These calculated values have been blurred a little, so none is exact

{"formula": "alpha-GaN", "case": "nitrogen-tin pair (N_i–Sn_Ga)", "xc": "approximate HSE06 hybrid DFT", "binding energy (positive if they attract) (Sn_Ga(+1) + N_i(+1) → Sn_Ga–N_i(+2)) [eV]": -0.93}
{"formula": "cubic diamond (C)", "case": "beryllium-beryllium pair (Be_C–Be_C)", "xc": "approximate HSE06 hybrid DFT", "binding energy (positive if they attract) (Be_C(-1) + Be_C(0) → Be_C–Be_C(-1)) [eV]": 2.97}
{"formula": "4H-SiC", "case": "vacancy-nitrogen pair (V_Si–N_C)", "xc": "approximate HSE06 hybrid DFT", "remark": "N_C–v_Si can rearrange into a lower defect; v_Si can rearrange into a lower defect", "binding energy (positive if they attract) (between neutral defects) [eV]": 3.4}
{"formula": "rutile GeO2", "sg": "P42/mnm", "case": "Si on Ge's site next to a vacancy of Ge", "xc": "approximate HSE06 hybrid DFT", "remark": "Si_Ge–v_Ge(-4) may not be converged; Si_Ge–v_Ge can rearrange into a lower defect; v_Ge(-4) may not be converged; v_Ge can rearrange into a lower defect", "binding energy (positive if they attract) (Fermi level at the conduction band's bottom) [eV]": 0.12}
{"formula": "bixbyite In2O3", "case": "silicon-fluorine pair (Si_In–F_O)", "xc": "approximate HSE06 hybrid DFT", "binding energy (positive if they attract) (Fermi level at the conduction band's bottom) [eV]": 0.36}
{"formula": "wurtzite ZnO", "sg": "P63mc, hexagonal", "case": "gallium-fluorine pair (Ga_Zn–F_O)", "xc": "approximate HSE06 hybrid DFT", "binding energy (positive if they attract) (Fermi level at mid-gap) [eV]": -0.77}
{"formula": "rutile SnO2", "case": "vacancy-vacancy pair (V_O–V_O)", "xc": "approximate HSE06 hybrid DFT", "binding energy (positive if they attract) (between neutral defects) [eV]": 1.28}
{"formula": "monoclinic HfO2", "case": "nitrogen-magnesium pair (N_O–Mg_Hf)", "xc": "approximate HSE06 hybrid DFT", "remark": "the host may rearrange around N_O(+3)", "binding energy (positive if they attract) (Mg_Hf(-2) + N_O(+3) → Mg_Hf–N_O(+1)) [eV]": 2.26}
{"formula": "c-Si", "case": "carbon-carbon pair (C_Si–C_Si)", "xc": "approximate HSE06 hybrid DFT", "binding energy (positive if they attract) (C_Si(0) + C_Si(0) + e⁻ → C_Si–C_Si(-1)) [eV]": -0.76}
{"formula": "CuAu-type InGaAs2", "case": "vacancy-beryllium pair (V_Ga–Be_Ga), modeled as an ordered alloy", "xc": "approximate HSE06 hybrid DFT", "remark": "Be_Ga–v_Ga(0) can rearrange into a lower defect; the host may rearrange around Be_Ga–v_Ga(0); Be_Ga–v_Ga can rearrange into a lower defect; v_Ga can rearrange into a lower defect", "binding energy (positive if they attract) (between neutral defects) [eV]": 0.44}
{"formula": "tetragonal SrTiO3", "sg": "I4/mcm, tetragonal", "case": "magnesium-lanthanum pair (Mg_Ti–La_Sr)", "xc": "approximate HSE06 hybrid DFT", "remark": "sensitive to the host's soft mode; the perfect host can distort, which the reference lacks", "binding energy (positive if they attract) (La_Sr(+1) + Mg_Ti(-2) → La_Sr–Mg_Ti(-1)) [eV]": 0.2}
{"formula": "zinc-blende ZnTe", "case": "nitrogen-aluminum pair (N_Te–Al_Zn)", "xc": "approximate HSE06 hybrid DFT", "binding energy (positive if they attract) (Fermi level at mid-gap) [eV]": 0.55}